Machine-learning estimates for possibly hypothetical materials (not simulated directly):

monoclinic RuMgLaSrO6 (Pc) | ML-r²SCAN, quasi-harmonic to first order | mean linear thermal expansion coefficient at 300 K from r2SCAN 8.4 ppm/°C
PbMg11Te12 (P3m1) | ML-r2SCAN | average linear thermal expansivity at T = 300 K 5.8 ppm/°C